Estimated by a model fitted to DFT

1. Fm-3m Mg2Si(110) on Pnma Rb2ZnCl4(010): ML-predicted r²SCAN+rVV10 work of separation W$_{sep}$ 0.62 J m⁻²
2. trigonal SrMg$_2$As$_2$ (0001) grown on rhombohedral KLaO$_2$ (10-14): ML-predicted r²SCAN+rVV10 work of separation W$_{sep}$ 0.91 J m⁻²